Estimates, from a fitted model

# ML-estimated cell parameter c [Angstrom]; ML-estimated incompressibility [GPa]
tetragonal BaNiAsF (space group P4/nmm): 9.00 64
EuAl4AgP2 (space group P4/mmm): 9.91 69
tetragonal Cd3As1.45P0.55 (space group P4_2/nmc): 13.03 58
Ge17I10 (space group P-4c2): 11.10 25.3
tetragonal Pr2Au2Ge (space group P4/mbm): 4.719 84
rhombohedral TiMoF6 (space group R-3): 15.32 14.9
TaCoO4 (space group P42/mnm): 5.56 208
HoCu1.5Ni0.5P2 (space group I4/mmm): 9.37 114
tetragonal AlNiO2 (space group P4/mmm): 7.46 196
tetragonal Ca4SrCo2N4 (space group P4/ncc): 9.40 72
hexagonal SrCo4B (space group P6/mmm): 5.90 125
hexagonal TmNi0.75Mg0.25Ga (space group P-62m): 4.662 89
tetragonal YCd2GePt2 (space group I4/mmm): 6.70 121
hexagonal Bi2CuMn (space group P6_3/mmc): 7.05 51
rhombohedral Li2CaZn2Si2 (space group R-3m): 19.40 53
trigonal Ge1.6Sn0.4Sb2Te5 (space group P-3m1): 19.98 36.8